Calculated results with some random noise added

HfO2 (Pca21), Sc at a site normally held by Hf and interstitial H side by side / approximate HSE06 / complex binding energy for total charge +1 0.44 eV
silicon, nearest-neighbour configuration of the N_i defect and a single H interstitial / approximate HSE06 / binding energy (positive if they attract) (H_i(+1) + N_i(-1) → H_i–N_i(0)) 2.75 eV
4H-SiC, complex of Cl on the C site and P on the Si site / approximate HSE06 / defect-pair binding energy for Cl_C(+2) + P_Si(+1) → Cl_C–P_Si(+3) -0.14 eV
beta-Ga2O3 (C2/m), substitutional S on the O site with Ti at a site normally held by Ga as its nearest neighbour / approximate HSE06 (remark: S_O–Ti_Ga(+5) may not be converged) / thermodynamic +5/+3 level above the valence band 1.24 eV
zinc-blende GaAs, Si_As-Si_As complex / approximate HSE06 / binding energy, neutral complex from neutral partners 0.18 eV
β-Si3N4, substitutional O on the N site paired with H at an interstitial site at nearest-neighbour distance / approximate HSE06 (remark: the host may rearrange around O_N–H_i(-4); some electrons of O_N–H_i(-4) may be the host's own; O_N–H_i(-4) may not be converged) / (-2/-4) level measured from the valence band maximum 5.28 eV
wurtzite ZnO, Ga_Zn-V_Zn pair / approximate HSE06 / neutral-state association energy 2.85 eV
monoclinic ZrO2 (P21/c), substitutional C on the O site and substitutional Ga on the Zr site side by side / approximate HSE06 (remark: the host may rearrange around C_O–Ga_Zr(+5); C_O–Ga_Zr(+5) may not be converged; C_O(+6) may not be converged) / binding energy (positive if they attract) (C_O(+6) + Ga_Zr(-1) → C_O–Ga_Zr(+5)) 2.68 eV
low quartz (SiO2), C_O-Sn_Si complex / approximate HSE06 (remark: C_O–Sn_Si(-2) has rearranged away from the named sites) / transition level above valence band (-1/-2) 6.06 eV
HfZrO4 (Pc), first-neighbour pair formed by substitutional Sr on the Hf site and the O vacancy, an ordered alloy / approximate HSE06 / binding energy (attraction positive) for Sr_Hf(-2) + v_O(0) → Sr_Hf–v_O(-2) 0.47 eV
rutile TiO2, nearest-neighbour configuration of H at an interstitial site and Mg on the Ti sublattice / approximate HSE06 (remark: sensitive to the host's soft mode; the host may rearrange around Mg_Ti–H_i(+2)) / binding energy (positive if they attract) (Mg_Ti(0) + H_i(+1) + h⁺ → Mg_Ti–H_i(+2)) 0.08 eV
zircon-type HfSiO4, complex of a N_O substitution and substitutional nitrogen on the oxygen sublattice / approximate HSE06 / location of ε(0/-2) above the valence band edge 3.72 eV
cubic Sc2O3, one Si atom in place of a host Sc atom as a nearest neighbour of Zr on the Sc sublattice / approximate HSE06 / binding energy (positive if they attract) (Si_Sc(+1) + Zr_Sc(+1) → Si_Sc–Zr_Sc(+2)) -0.42 eV
bixbyite In2O3, N on O's site next to Si on In's site / approximate HSE06 / pair binding energy for a Fermi level at the conduction band's bottom 0.63 eV
θ-Al2O3, N_int^-3 / approximate HSE06 / migration energy (along [0 1 0]) 1.53 eV
YOF (R-3m), migration of interstitial sulfur, rhombohedral, charge +2 / approximate HSE06 (remark: In r2SCAN a form with the displaced host atom further from the guest, or the host further rearranged, lies up to 0.6 eV below the lowest compact form; In r2SCAN the search met a form with two or more host atoms on other elements' sites, 2.3 eV under the path's top) / migration barrier (within the (0 0 1) plane) 1.44 eV
zinc-blende GaP (F-43m), Mg on Ga's site next to O on P's site / approximate HSE06 / transition level for -1/-2 relative to the VBM 1.81 eV
InGaZnO4, interstitially diffusing Ca in the +2 charge state, ordered crystalline / approximate HSE06 / kinetic barrier to long-range diffusion (along [0 1 0]) 1.18 eV
zinc-blende ZnSe (F-43m), complex of Cl in place of one Se atom and In on the Zn site / approximate HSE06 / equilibrium binding energy at the valence band's top -0.15 eV
zinc-blende InP (F-43m), Be in place of one In atom paired with substitutional N on the P sublattice / approximate HSE06 / +2/-1 thermodynamic level (from VBM) 0.1 eV
MgO (Fm-3m), Al on Mg's site next to Na on Mg's site / approximate HSE06 / binding energy (positive if they attract) (between neutral defects) 6.52 eV
wurtzite GaN (P63mc), Fe_Ga substitutional defect with a single Be atom replacing Ga as its nearest neighbour / approximate HSE06 / pair binding energy (Be_Ga(0) + Fe_Ga(0) → Be_Ga–Fe_Ga(0)) 0.3 eV
bcc Ta, vacancy-mediated In_Ta (V_Ta partner) / approximate r2SCAN / migration energy (in all three dimensions) 0.96 eV
wurtzite AlN, one H atom in an interstitial position in the first coordination shell of an extra N atom between lattice sites / approximate HSE06 / binding energy of the pair in charge state -2 -0.43 eV